Ba(ZnO)2(PO4)2 (P21/c, No. 14) by ML-r²SCAN+U → estimated bandgap 3.28 eV
Cd3(VO4)2 (P-1, No. 2) by ML-r²SCAN+U → estimated bandgap 3.02 eV
Er2InTe (Cmcm, No. 63) by ML-r²SCAN (remark: 4f levels left out) → estimated bandgap 0.00 eV
Hf8GeSi7 (P-1, No. 2) by ML-r²SCAN → estimated bandgap 0.00 eV
Bi2SnSe4 (R-3m, No. 166) by ML-r²SCAN+rVV10 → estimated bandgap 0.54 eV
CaInNpCl6 (P-31c, No. 163) by ML-r²SCAN+U+rVV10 → estimated bandgap 2.72 eV
InGa3Sb2As2 (C2, No. 5) by ML-r²SCAN+rVV10 → estimated bandgap 0.36 eV
La3Cu6C5N3 (P3m1, No. 156) by ML-r²SCAN+rVV10 → estimated bandgap 0.00 eV